A (110)-oriented surface of CSbF4 (P2_13, No. 198) (from the bulk band edges) was studied in ML-r2SCAN, where its ionization potential equals 7.96 eV.
Within ML-r2SCAN, a (100)-oriented surface of Mn3BaS4 (Cmc2_1, No. 36) is found to have an ionization potential of 4.83 eV.
Within ML-r2SCAN, amorphous Si59B32P9 oxide (remark: a learned potential made the glass) is found to have a static dielectric constant of 3.74.
Within ML-HSE06, a (010)-oriented surface of ZnK4As2 (C222_1, No. 20) (from the bulk band edges) is found to have an ionization potential of 2.51 eV.